Estimated by a model fitted to DFT

Q: What does estimated r2SCAN+rVV10 give for Fm-3m VN(100) on Pnma GeSe(100) (remark: this method failed a lab check: work of separation)?
A: The work of separation is 0.88 J/m².

Q: What does estimated r2SCAN+rVV10 give for I-4 Zr3Te(101) on I41/amd Mg2NF(101) (remark: this method failed a lab check: work of separation)?
A: The work of separation is 1.39 J/m².